Rough figures, taken from calculations and perturbed at random

According to approximate HSE06, the (Mg_Al + H_i) complex in θ-Al2O3 in C2/m has a binding energy (energy released on pairing) for Fermi level in the middle of the gap of 0.84 eV.